Estimated by a model fitted to DFT

Task: estimate the surrogate r2SCAN result for Sc on the Rh site paired with a Rh vacancy in fcc Rh.
Answer: migration barrier 1.79 eV

Q: What does surrogate HSE06 give for diffusing Si interstitials, q = +1 in BAs (zinc-blende)?
A: The long-range migration barrier is 1.46 eV.

Task: estimate the estimated r2SCAN result for C on interstitial sites in the -2 charge state in ZnSe (F-43m) (zinc-blende).
Answer: migration energy 1.01 eV

Q: What does ML-estimated r2SCAN give for Ag migration by the vacancy mechanism in TiN (Fm-3m) (rock-salt, on N's site, paired with a vacancy of N)?
A: The long-range migration barrier is 4.37 eV.